Machine-learning estimates, not calculations

Within ML-r2SCAN+rVV10, cubic CoSi$_2$(110)/tetragonal FeNi(101) is found to have a work of separation of 4.14 J/m².